# Neural-network predictions (not simulated directly)

| Formula | Symmetry | System | Functional | Remark | Result |
|---|---|---|---|---|---|
| LaBaON | R3m, no. 160 | - | ML-r²SCAN | - | hole effective mass 1.69 m0 |
| ordered Sn$_{0.5}$Ge$_{0.5}$IBr | P1, no. 1 | - | ML-r²SCAN+rVV10 | - | electron band mass 0.53 m0 |
| (UO$_{2}$)$_{2}$(Te$_{2}$O$_{4}$)(OH)$_{2}$·2H$_{2}$O | P-1, no. 2 | - | ML-r²SCAN+rVV10 | - | electron band mass 22.9 m0 |
| Ir$_{7}$Sc$_{8}$ | Fm-3m, no. 225 | - | ML-r²SCAN | - | intrinsic resistivity at 300 K 8.1 μΩ-cm |
| In$_{7}$GeO$_{12}$ (0001) | R-3, no. 148 | - | an ML model of the study of adsorption in HSE06+D4 (starting from r²SCAN+rVV10's structures) | - | HSE06+D4 adsorption energy of hydrogen -0.43 eV |
| TlInMo2O8 | Pnma | - | ML-HSE06 | - | estimated bandgap 4.83 eV |
| Y3Pd7Ag2 | R-3m | - | ML-r²SCAN | - | plasma frequency 3.17 eV |
| V$_{7}$Ta$_{3}$O$_{25}$ | P2$_{1}$2$_{1}$2, no. 18 | - | ML-r²SCAN | - | E$_{form}$ -2.68 eV per atom |
| Ga3RhO6 | Cm | - | ML-r²SCAN | - | hole effective mass 4.7 m0 |
| Fm-3m TiN(100) on P-4m2 InGaAs2(112) [zincblende (110)] | - | - | ML-r²SCAN+rVV10 with HSE06 band edges | this method failed a lab check | Φ$_{Bn}$ 0.16 eV |
| Mg$_{6}$SBi$_{2}$ | Immm, no. 71 | - | ML-r²SCAN+rVV10 | - | E$_{form}$ -0.38 eV per atom |
| P21/m HfTe3(001) on R-3m NaInS2(10-14) | - | - | ML-r²SCAN+rVV10 with HSE06 band edges | this method failed a lab check | Φ$_{Bn}$ 1.90 eV |
| Ce2O2BrCl | P4mm | - | ML-r²SCAN+U+rVV10 | - | incompressibility 63 GPa |
| MoBa$_{3}$N$_{4}$ | Pmn2$_{1}$, no. 31 | N vacancy | ML-r²SCAN with HSE06 band edges | further charges may be stable | (-1/0) level relative to the valence band maximum 2.61 eV |
| lanthanum hafnate | Fd-3m, no. 227 | - | ML-PBEsol | - | shear modulus 92 GPa |
| BaMn3S4 | I-42d | S migration by the vacancy mechanism, charge: -2, path: the easiest | ML-r²SCAN+rVV10 on a learned potential's paths | - | migration barrier 0.92 eV |